| Formula | Symmetry | Functional | Elastic shear modulus [GPa] |
|---|---|---|---|
| LiCu3Zr2O6 (lithium copper zirconium oxide) | C2/m | ML-r2SCAN meta-GGA | 36 |